{"compound": "β-Ga1.75Al0.25O3/β-Ga2O3, pseudomorphic on β-AlGaO3(010)", "method": "an ML model of a dielectric-dependent hybrid with spin–orbit coupling", "remark": "this method failed a lab check", "valence-band offset (β-Al0.25Ga1.75O3 minus β-Ga2O3) [eV]": 0.04}
{"compound": "SrZrO3/PbHfO3, pseudomorphic on LaAl0.25In0.75O3(001)", "method": "an ML model of a dielectric-dependent hybrid with spin–orbit coupling", "remark": "this method failed a lab check", "valence-band offset (SrZrO3 minus PbHfO3) [eV]": -1.26}
{"compound": "Pb0.5Sr0.5SnO3/Y0.5La0.5ScO3, pseudomorphic on La0.5Y0.5Al0.25Lu0.75O3(001)", "method": "an ML model of a dielectric-dependent hybrid with spin–orbit coupling", "remark": "this method failed a lab check", "valence-band offset (Sr0.5Pb0.5SnO3 minus La0.5Y0.5ScO3) [eV]": 0.43}
{"compound": "β-Al1.25In0.25Ga0.5O3/β-Al0.75In0.5Ga0.75O3, pseudomorphic on β-In0.25Ga1.75O3(001)", "method": "an ML model of a dielectric-dependent hybrid with spin–orbit coupling", "remark": "this method failed a lab check", "valence-band offset (β-Al1.25In0.25Ga0.5O3 minus β-Al0.75In0.5Ga0.75O3) [eV]": -0.25}
{"compound": "β-Ga1.5In0.5O3/β-In0.25Al0.75GaO3, pseudomorphic on β-Al0.25In0.25Ga1.5O3(010)", "method": "an ML model of a dielectric-dependent hybrid with spin–orbit coupling", "remark": "this method failed a lab check", "valence-band offset (β-In0.5Ga1.5O3 minus β-Al0.75In0.25GaO3) [eV]": 0.01}
{"compound": "BaTiO3/Y0.5La0.5ScO3, pseudomorphic on La0.5Y0.5ScO3(001)", "method": "an ML model of a dielectric-dependent hybrid with spin–orbit coupling", "remark": "this method failed a lab check", "valence-band offset (BaTiO3 minus La0.5Y0.5ScO3) [eV]": 0.34}
{"compound": "NaTaO3/K0.5Na0.5Ta0.5Nb0.5O3, pseudomorphic on NaTaO3(001)", "method": "an ML model of a dielectric-dependent hybrid with spin–orbit coupling", "remark": "this method failed a lab check", "valence-band offset (NaTaO3 minus K0.5Na0.5Ta0.5Nb0.5O3) [eV]": -0.24}
{"compound": "PbTi0.25Sn0.75O3/CaHfO3, pseudomorphic on Sr0.5Pb0.5Hf0.75Ge0.25O3(001)", "method": "an ML model of a dielectric-dependent hybrid with spin–orbit coupling", "remark": "this method failed a lab check", "valence-band offset (PbSn0.75Ti0.25O3 minus CaHfO3) [eV]": 0.93}
{"compound": "β-Al0.5In0.25Ga1.25O3/β-In0.25Al0.75GaO3, pseudomorphic on β-Al0.5Ga1.5O3(001)", "method": "an ML model of a dielectric-dependent hybrid with spin–orbit coupling", "remark": "this method failed a lab check", "valence-band offset (β-Al0.5In0.25Ga1.25O3 minus β-Al0.75In0.25GaO3) [eV]": 0.10}
{"compound": "KTa0.5Sb0.5O3/KNbO3 on SrHf0.25Ti0.75O3(001)", "method": "an ML model of a dielectric-dependent hybrid with spin–orbit coupling", "remark": "this method failed a lab check", "valence-band offset (KTa0.5Sb0.5O3 minus KNbO3) [eV]": -0.57}
{"compound": "β-Ga1.5In0.5O3/β-AlGaO3, pseudomorphic on β-Al0.25In0.5Ga1.25O3(010)", "method": "an ML model of a dielectric-dependent hybrid with spin–orbit coupling", "remark": "this method failed a lab check", "valence-band offset (β-In0.5Ga1.5O3 minus β-AlGaO3) [eV]": -0.01}
{"compound": "AgSbO3/KNb0.5Ta0.5O3, pseudomorphic on PbTiO3(001)", "method": "an ML model of a dielectric-dependent hybrid with spin–orbit coupling", "remark": "this method failed a lab check", "valence-band offset (AgSbO3 minus KTa0.5Nb0.5O3) [eV]": 0.67}
{"compound": "β-Al1.5In0.5O3/β-AlGaO3 on β-Al0.5Ga1.5O3(−201)", "method": "an ML model of a dielectric-dependent hybrid with spin–orbit coupling", "remark": "this method failed a lab check", "valence-band offset (β-Al1.5In0.5O3 minus β-AlGaO3) [eV]": 0.20}
{"compound": "BiLu0.5Sc0.5O3/NaSbO3, pseudomorphic on LaAlO3(001)", "method": "an ML model of a dielectric-dependent hybrid with spin–orbit coupling", "remark": "this method failed a lab check", "valence-band offset (BiSc0.5Lu0.5O3 minus NaSbO3) [eV]": 2.16}
{"compound": "NaSbO3/Ba0.5Sr0.5Sn0.25Ti0.75O3, pseudomorphic on K0.5Ag0.5NbO3(001)", "method": "an ML model of a dielectric-dependent hybrid with spin–orbit coupling", "remark": "this method failed a lab check", "valence-band offset (NaSbO3 minus Ba0.5Sr0.5Sn0.25Ti0.75O3) [eV]": -0.68}
{"compound": "La0.5Y0.5Al0.75In0.25O3/KNb0.75Ta0.25O3, pseudomorphic on SrZr0.5Hf0.5O3(001)", "method": "an ML model of a dielectric-dependent hybrid with spin–orbit coupling", "remark": "this method failed a lab check", "valence-band offset (La0.5Y0.5Al0.75In0.25O3 minus KTa0.25Nb0.75O3) [eV]": -0.42}